formula & functional & density [g/cm³] \\
\hline
Ta$_{2}$O$_{5}$-SiO$_{2}$-Y$_{2}$O$_{3}$ glass (molar ratio 43.1:46.2:10.8) & an ML model of a learned potential & 5.4 \\